Surrogate-model predictions

Pnma LaYO3(110) on R-3m RbErO2(0001); surrogate r2SCAN+rVV10; separation work: 0.55 J m⁻²
orthorhombic PtGe2(010) on top of tetragonal HgI2(001); surrogate r2SCAN+rVV10 (remark: this method failed a lab check: work of separation); separation work: 0.33 J m⁻²
hexagonal Na3Sb(10-10) on top of trigonal SrMg2N2(0001); surrogate r2SCAN+rVV10; separation work: 0.48 J m⁻²
orthorhombic BaZnF4(110) on top of orthorhombic ScAlN2(100) [wurtzite (11-20)]; surrogate r2SCAN+rVV10; separation work: 1.87 J m⁻²
cubic InP(110) on top of tetragonal CuInSe2(101); surrogate r2SCAN+rVV10; separation work: 0.73 J m⁻²
cubic TiCoSb(110) on top of rock-salt MgO(100); surrogate r2SCAN+rVV10; separation work: 0.86 J m⁻²
cubic LaCd(100) on top of cubic CdF2(110); surrogate r2SCAN+rVV10 (remark: this method failed a lab check: work of separation); separation work: 2.93 J m⁻²
hexagonal Cr2AlC(10-10) on top of cubic GaN(110); surrogate r2SCAN+rVV10 (remark: this method failed a lab check: work of separation); separation work: 1.53 J m⁻²
I4/mmm In(101) on P4/nmm SmSF(001); surrogate r2SCAN+rVV10 (remark: this method failed a lab check: work of separation); separation work: 0.56 J m⁻²
trigonal Sb2Te(0001) on top of cubic Cu3Au(110); surrogate r2SCAN+rVV10; separation work: 1.34 J m⁻²
rhombohedral PdCoO2(0001) on top of β-Mg2V2O7(001); surrogate r2SCAN+rVV10 (remark: this method failed a lab check: work of separation); separation work: 1.81 J m⁻²
I41/amd BaCu2O2(100) on R-3 NaBiO3(0001); surrogate r2SCAN+rVV10; separation work: 1.24 J m⁻²
α-Ti2Se(110) on top of tetragonal HfO2(101); surrogate r2SCAN+rVV10 (remark: this method failed a lab check: work of separation); separation work: 2.18 J m⁻²
Mg(0001)/Y-ended YB2(11−21) interface; surrogate r2SCAN+rVV10 (remark: this method has passed no lab check, and failed one on pairs that react); ideal work of separation (W_sep): 1.27 J m⁻²
tetragonal TiSb2(110) on top of trigonal HfS2(0001); surrogate r2SCAN+rVV10 (remark: this method failed a lab check: work of separation); separation work: 0.31 J m⁻²
Fd-3m LaPt2(100) on P-43m Cu3TaS4(100); surrogate r2SCAN+rVV10 (remark: this method failed a lab check: work of separation); separation work: 1.88 J m⁻²
hexagonal NbB2(0001) on top of cubic NiAl(110); surrogate r2SCAN+rVV10; separation work: 4.39 J m⁻²
cementite-type Cr3C(010) on top of monoclinic Ta2Te3(20-1); surrogate r2SCAN+rVV10; separation work: 2.05 J m⁻²
hexagonal NiAs(10-11) on top of tetragonal CoPt(101); surrogate r2SCAN+rVV10; separation work: 2.91 J m⁻²
tetragonal Fe2B(001) on top of cubic YH2(110); surrogate r2SCAN+rVV10; separation work: 2.57 J m⁻²
A15 Nb3Au(100) on top of cubic Nb3Sn(100); surrogate r2SCAN+rVV10; separation work: 4.79 J m⁻²
hexagonal Tm(10-10) on top of hexagonal MoSe2(0001); surrogate r2SCAN+rVV10 (remark: this method failed a lab check: work of separation); separation work: 1.58 J m⁻²
Au(001)/B-ended ScB2(11−21) interface; surrogate r2SCAN+rVV10 (remark: this method has passed no lab check, and failed one on pairs that react); ideal work of separation (W_sep): 2.79 J m⁻²
cubic ZrC(100) on top of cubic FeCo(110); surrogate r2SCAN+rVV10; separation work: 3.1 J m⁻²